# Surrogate-model predictions for materials that may not exist (not calculations)

At the ML-HSE level, InAl2BO6 [P1] shows an estimated band-gap energy of 5.15 eV.
According to ML-r2SCAN+rVV10, the (112) surface plane of PaNiNaSe3 [Cmcm] has a surface energy per unit area of 0.60 J/m2.
At the ML-r2SCAN+rVV10 with HSE06 band edges level, a La-for-Ba substitution (La_Ba) in Ga2BaSe4 [Cccm] (remark: further charges may be stable) shows a donor level (+/0) above Ev of 2.60 eV.
According to ML-r2SCAN+rVV10, the (001) surface plane of MgAg2SiSe4 [I-42m] has a surface energy per unit area of 0.43 J/m2.
At the ML model of a dielectric-dependent hybrid + SOC level, the β-(AlxGa1−x)2O3 (x = 0.125)/β-Ga2O3 interface, strained to β-In0.5Ga1.5O3 (010) (remark: this method failed a lab check) shows an electron barrier from β-Al0.25Ga1.75O3 into β-Ga2O3 of -0.21 eV.
At the ML model of a dielectric-dependent hybrid + SOC level, the CaxPb1−xHfO3 (x = 0.5)/LaxBi1−xLuO3 (x = 0.5) interface, strained to BaSnO3 (001) (remark: this method failed a lab check) shows an electron barrier from Ca0.5Pb0.5HfO3 into La0.5Bi0.5LuO3 of -0.51 eV.
At the ML-r²SCAN level, the (110) surface of TiTaRe2 [Fm-3m] shows a workfunction of 4.72 eV.
According to ML-HSE06 + SOC, AlAs0.5Sb0.5/In0.5Al0.0625Ga0.4375Sb on AlSb(001) (remark: this method failed a lab check) has a hole barrier from AlAs0.5Sb0.5 into In0.5Al0.0625Ga0.4375Sb of -0.65 eV.
According to ML-r2SCAN+U, Ti3O4 [Fmm2] has an effective mass (holes) of 2.51 m_e.
At the ML-HSE level, H4AmFe5 [I4] shows an estimated band-gap energy of 0.00 eV.
According to ML-r2SCAN+rVV10, amorphous Sr19Sb7Te74 (remark: a learned potential made the glass) has a ΔE_form of -0.37 eV per atom.
At the ML-r²SCAN level, a-HfO2 covered by Zn3Ga (remark: a learned potential made the glass) shows a work of separation with slabs frozen at the interface geometry of 0.86 J/m2.
According to ML-r2SCAN with HSE06 band edges, ZnS (001) contacted by Zr3In (remark: this method failed a lab check) has a Schottky barrier to the conduction band of 0.92 eV.
According to ML-r2SCAN+rVV10, glassy In–Ca–O (33.7 at.% In, 7.9 at.% Ca and 58.4 at.% O) (remark: a learned potential made the glass) has a tensile modulus of 100 GPa.
According to an ML model of a dielectric-dependent hybrid + SOC, the β-(AlxGa1−x)2O3 (x = 0.625)/β-Al0.5In0.25Ga1.25O3 interface, strained to β-Al0.5Ga1.5O3 (010) (remark: this method failed a lab check) has a hole barrier from β-Al1.25Ga0.75O3 into β-Al0.5In0.25Ga1.25O3 of -0.18 eV.
At the ML-r²SCAN level, glassy In–Zn–Sn–O (20.9 at.% In, 20 at.% Zn, 2.6 at.% Sn and 56.5 at.% O) (remark: a learned potential made the glass) shows a static dielectric constant of 14.8.